Rough figures, taken from calculations and perturbed at random.

Next is Ag migration by the vacancy mechanism in Mo (Im-3m, bcc, on Mo's site, paired with a vacancy of Mo), where approximate DFT-r2SCAN puts the E_f^vac at 2.67 eV.
The W_sep (unrelaxed) for the a-ZrO₂–Hf₃Pd interface (remark: a learned potential made the glass), according to approximate DFT-r2SCAN, is about 4.31 J/m^2.
[approximate DFT-r2SCAN] The migration barrier in all three dimensions for V_Ni-mediated Ta_Ni diffusion in fluorite-type NiSi₂ (remark: In r2SCAN the search met a form with two or more host atoms on other elements' sites, 1.7 eV under the path's top) is about 2.6 eV.
For a system consisting of Fm-3m ZrO2(110) on P3121 AlPO4(10-10), the approximate r2SCAN+rVV10 with HSE06 band edges VBM of the film relative to the substrate is 2.04 eV.
The entry for a β-BeO₂H₂ (001)/cubic BAs (110) junction records the approximate r2SCAN+rVV10 with HSE06 band edges VBM of the film relative to the substrate as about -4.60 eV.
According to approximate r2SCAN+rVV10 with HSE06 band edges, the CBM of the top layer relative to the bottom layer for an arsenene/MoS₂ van der Waals heterostructure equals 0.7 eV.
We report the approximate DFT-r2SCAN interface segregation energy with respect to a bulk-like site in Si₀.₅Ge₀.₅ for sulfur replacing germanium or silicon at the interface of Si₀.₅Ge₀.₅ grown on (001)-oriented germanium (sheet concentration of 1.55×10¹⁴ atoms/cm²) (remark: the alloy is an ordered stand-in) as about -0.02 eV.
Approximate DFT-HSE06 puts the highest TS energy among impurity hops for P migration by the vacancy mechanism in SiC (F-43m, 3C, on Si's site, paired with a vacancy of Si, charge +1) (remark: In r2SCAN the search met a form with two or more host atoms on other elements' sites, 3.4 eV under the path's top; The program warned of excitonic_instability at the lowest form or on the highest hop, so an electronic state may not be the lowest; At the highest saddle the closed shell isn't the lowest electronic state; If the spin changes on the way, to 2 unpaired electrons, the barrier in r2SCAN could be as low as 5.68 eV; If the spin changes on the way, to 2 unpaired electrons, the barrier in HSE06 could be as low as 6.40 eV) at about 7.05 eV.
If you need the Eb (energy cost of separating the pair) for neutral defects for a nearest-neighbor Sr_Hf–Hᵢ pair in ordered Hf₀.₅Zr₀.₅O₂ (Pc, No. 7, ordered alloy phase), approximate DFT-HSE06 gives about 4.07 eV.
The approximate r2SCAN+rVV10 with HSE06 band edges VBM of the bottom layer relative to the top layer for a MoTe₂/MgPSe₃ van der Waals heterostructure (remark: this method failed a lab check: barrier for holes) is -1.54 eV.
Note on substitutional Te on Ge or Si sites at the Si₀.₇₅Ge₀.₂₅/Si(001) interface (sheet concentration of 1.69×10¹⁴ atoms/cm²) (remark: the alloy is an ordered stand-in): dopant energy on the Si sublattice deep inside Si₀.₇₅Ge₀.₂₅, relative to the primary interface site with approximate DFT-r2SCAN is about 0.0 eV.
Evaluating the Eb (energy cost of separating the pair) for neutral defects for a nearest-neighbor Al_Hf–Ta_Hf pair in o-HfO₂ (Pca2₁, No. 29) with approximate DFT-HSE06 gives about 3.94 eV.
Density functional theory with approximate HSE06 (VASP, unrelaxed) puts the segregation energy with respect to a bulk site for Sb for Si in plane 3 (site 1, with 4 Si as neighbours) at a contact of amorphous Ni0.50Si0.50 on Si, sample 3 at about -0.7 eV.
The table lists the approximate DFT-HSE06 charge-state transition level (0/2-) referenced to the VBM for B on Si's site next to interstitial K in alpha-quartz SiO2 (P3221) (remark: the host may rearrange around B_Si–K_i(-2); some electrons of B_Si–K_i(-2) may be the host's own) as about 7.67 eV.
